Estimated by a model fitted to DFT

compound	method	remark	work of separation per unit area [J/m²]
P63/mmc La(0001) on Fm-3m Li2O(111)	ML-r2SCAN+rVV10	this method failed a lab check: work of separation	0.48
TaSi2(0001) [P6_422] deposited on Li2Te(111) [Fm-3m]	ML-r2SCAN+rVV10	this method failed a lab check: work of separation	1.27